Estimated by a model fitted to DFT

{"compound": "α-quartz germania", "system": "Bᵢ migration, q=+1", "method": "estimated r2SCAN", "migration barrier [eV]": 1.48}
{"compound": "zinc blende ZnS", "system": "Brᵢ migration, q=-1", "method": "ML-estimated HSE06", "migration barrier [eV]": 0.63}
{"compound": "3C-silicon carbide", "system": "diffusion of the Mo_Si-V_Si complex, q=+1", "method": "ML-HSE06", "migration barrier [eV]": 6.11}